Machine-learning estimates, not calculations

1. YMg(110) (Pm-3m)/RbCl(110) (Fm-3m): estimated r2SCAN+rVV10 (remark: this method failed a lab check: work of separation) work of separation 0.45 J/m²